Machine-learning estimates, not calculations

[surrogate HSE06 hybrid DFT] polar orthorhombic hafnium(IV) oxide, tellurium hopping between interstitial positions, q = 0: migration barrier = 1.16 eV
[ML-HSE06 hybrid DFT] InP (space group F-43m), S migration by the interstitial mechanism, zinc-blende, charge +2: migration barrier = 1.3 eV
[surrogate HSE06 hybrid DFT] tetragonal zirconium(IV) oxide, ruthenium hopping between interstitial positions, q = +3: migration barrier = 2.31 eV
[estimated r2SCAN meta-GGA] ordered zincblende Si0.5Ge0.5, palladium hopping between interstitial positions, q = +1: migration barrier = 0.32 eV
[ML-r2SCAN meta-GGA] rocksalt zirconium(III) nitride, diffusion of the Re_N-V_N complex: migration barrier = 3.95 eV
[ML-estimated HSE06 hybrid DFT] GaN (gallium mononitride), bromine hopping between interstitial positions, q = +3: migration barrier = 1.54 eV
[ML-HSE06 hybrid DFT] GaAs (gallium monoarsenide), tantalum hopping between interstitial positions, q = +1: migration barrier = 1.66 eV
[surrogate HSE06 hybrid DFT] 3C-carborundum, nitrogen hopping between interstitial positions, q = -2: migration barrier = 2.29 eV
[ML-estimated r2SCAN meta-GGA] rutile germanium(IV) oxide, arsenic hopping between interstitial positions, q = +3: migration barrier = 1.81 eV
[surrogate r2SCAN meta-GGA] corundum aluminum(III) oxide, silver hopping between interstitial positions, q = 0: migration barrier = 1.26 eV
[surrogate r2SCAN meta-GGA] CdTe (cadmium(II) telluride), copper hopping between interstitial positions, q = +2: migration barrier = 0.43 eV
[estimated r2SCAN meta-GGA] β-trisilicon tetranitride, germanium hopping between interstitial positions, q = +4: migration barrier = 0.47 eV
[ML-predicted r2SCAN meta-GGA] tetragonal tin(II) oxide, hafnium hopping between interstitial positions, q = +1: migration barrier = 1.28 eV
[ML-estimated r2SCAN meta-GGA] fluorite-type cobalt disilicide, diffusion of the Ag_Si-V_Si complex: migration barrier = 1.86 eV
[ML-estimated r2SCAN meta-GGA] ZnO (space group P63mc), Fe migration by the interstitial mechanism, wurtzite, charge +1: migration barrier = 0.46 eV
[ML-predicted r2SCAN meta-GGA] cuprite red copper oxide, tungsten hopping between interstitial positions, q = 0: migration barrier = 1.23 eV